Approximate values from a learned model for real and hypothetical materials (not simulated directly)

| crystal | space group | functional | remark | result |
|---|---|---|---|---|
| Sr2AlZnF9 | R3 | ML-HSE | - | ε∞ 2.11 |
| AuCu/a-HfO2 stack | - | ML-r²SCAN | a learned potential made the glass; this method failed a lab check | metal gate effective work function 4.43 eV |
| magnesium tungstate | P-1 | ML-r2SCAN+rVV10 | - | bulk modulus K 72 GPa |
| KNbO3/LaAl0.5Sc0.5O3 heterojunction grown on Sr0.5Pb0.5Hf0.5Sn0.5O3(001) | - | an ML model of a dielectric-dependent hybrid with spin–orbit coupling | this method failed a lab check | CBM of LaAl0.5Sc0.5O3 relative to KNbO3 3.11 eV |
| CdZnTe2(110) contacted by Ca2N | - | ML-r2SCAN with HSE06 band edges | this method failed a lab check | electron Schottky barrier 0.20 eV |
| NbTeSe5S2 | C2 | ML-HSEsol | - | total (electronic + ionic) dielectric constant 12.3 |
| Y12MgCo35B24 | Cmmm | ML-r²SCAN | - | enthalpy of formation -0.41 eV atom⁻¹ |
| LaAl0.75Lu0.25O3/AgTaO3 heterojunction grown on SrTiO3(001) | - | an ML model of a dielectric-dependent hybrid with spin–orbit coupling | this method failed a lab check | VBM of LaAl0.75Lu0.25O3 relative to AgTaO3 -0.39 eV |